Estimated by a model fitted to DFT

Crystal & Functional & Remark & Work of separation [J/m2] \\
\hline
cubic YMg(111) deposited on indium monoselenide (0001) [P$\bar{6}$m2] & ML-estimated r²SCAN+rVV10 & this method failed a lab check: work of separation & 2.25 \\
P-6m2 LiPd(0001) on Fd-3m LaRu2(111) & ML-estimated r²SCAN+rVV10 & - & 2.79 \\
CuAu(101) bonded to ε-TaN-structured tantalum nitride (11$\bar{2}$0) & ML-estimated r²SCAN+rVV10 & this method has passed no lab check, and failed one on pairs that react & 1.57 \\
Cmcm ScGe2(021) on P4mm BaTiO3(100) & ML-estimated r²SCAN+rVV10 & this method failed a lab check: work of separation & 1.39 \\
C15 ScNi$_2$(100) deposited on orthorhombic zirconium digermanide (010) & ML-estimated r²SCAN+rVV10 & - & 3.39 \\
tetragonal Sr$_4$As$_2$O(101) deposited on trigonal aluminum phosphate (0001) & ML-estimated r²SCAN+rVV10 & - & 1.93 \\
Pm-3m LaZn(110) on I-4 Ti3Ge(110) & ML-estimated r²SCAN+rVV10 & - & 2.27 \\
cubic lanthanum dihydride (110) deposited on hexagonal Ti$_2$GaC(0001) & ML-estimated r²SCAN+rVV10 & - & 1.9 \\
P63/mmc NiAs(10-10) on Cmcm ZrSi2(001) & ML-estimated r²SCAN+rVV10 & - & 1.83 \\
thallium(0001) bonded to dinickel boride (112) & ML-estimated r²SCAN+rVV10 & this method has passed no lab check, and failed one on pairs that react & 2.02 \\
Fm-3m SrS(100) on P63mc AlN(10-10) & ML-estimated r²SCAN+rVV10 & - & 0.81 \\
Pm-3m MgPd(111) on Fm-3m Rb2SnCl6(111) & ML-estimated r²SCAN+rVV10 & this method failed a lab check: work of separation & 1.26 \\
molybdenum(110) bonded to ditantalum silicide (112) & ML-estimated r²SCAN+rVV10 & this method has passed no lab check, and failed one on pairs that react & 4.6 \\
rhodium(001) bonded to V-ended SrVO$_3$(001) & ML-estimated r²SCAN+rVV10 & this method has passed no lab check, and failed one on pairs that react & 2.16 \\
P-3m1 Ta2C(0001) on R-3c TeO3(01-12) & ML-estimated r²SCAN+rVV10 & this method failed a lab check: work of separation & 8.42 \\
cubic niobium monoxide (100) deposited on cubic germanium(100) & ML-estimated r²SCAN+rVV10 & this method failed a lab check: work of separation & 3.22 \\
bcc potassium(110) deposited on monoclinic yttrium orthosilicate (20$\bar{1}$) & ML-estimated r²SCAN+rVV10 & this method failed a lab check: work of separation & 0.54 \\
cubic Co$_2$MnSi(111) deposited on trigonal CaZn$_2$P$_2$(0001) & ML-estimated r²SCAN+rVV10 & this method failed a lab check: work of separation & 3.05 \\
rock-salt potassium iodide (100) deposited on orthorhombic Rb$_2$Se$_3$(010) & ML-estimated r²SCAN+rVV10 & - & 0.24 \\
monoclinic titanium trisulfide (001) deposited on cubic gallium arsenide (110) & ML-estimated r²SCAN+rVV10 & - & 0.24 \\
bcc lithium(111) deposited on orthorhombic platinum digermanide (010) & ML-estimated r²SCAN+rVV10 & - & 2.18 \\
cubic aluminum phosphide (100) deposited on tetragonal Cs$_2$HgO$_2$(110) & ML-estimated r²SCAN+rVV10 & - & 1.39 \\
cubic cesium tellurium bromide (111) deposited on cubic barium oxide (100) & ML-estimated r²SCAN+rVV10 & - & 0.28 \\
monoclinic aluminum niobate (20$\bar{1}$) deposited on cubic argon(100) & ML-estimated r²SCAN+rVV10 & - & 0.16 \\
fcc platinum(110) deposited on hexagonal tantalum diboride (10$\bar{1}$1) & ML-estimated r²SCAN+rVV10 & - & 4.2 \\
CsCl-type YbPd(111) deposited on cubic ZrMo$_2$(111) & ML-estimated r²SCAN+rVV10 & - & 3.65 \\
Fd-3m SrPd2(111) on C2/m NbAs2(001) & ML-estimated r²SCAN+rVV10 & - & 2.65 \\
cubic cesium hexachloroplumbate(IV) (110) deposited on tetragonal potassium tetrafluoroaluminate (001) & ML-estimated r²SCAN+rVV10 & - & 0.09 \\
α-V$_2$C(111) deposited on tetragonal Ta$_2$Se(001) & ML-estimated r²SCAN+rVV10 & - & 1.9 \\
cubic TaIr$_3$(111) deposited on cubic LaMg(100) & ML-estimated r²SCAN+rVV10 & - & 3.34 \\
cubic LuMg(110) deposited on cubic LaRh$_2$(100) & ML-estimated r²SCAN+rVV10 & - & 3.3 \\
orthorhombic palladium monogermanide (111) deposited on hexagonal Ti$_2$GaC(0001) & ML-estimated r²SCAN+rVV10 & - & 4.05 \\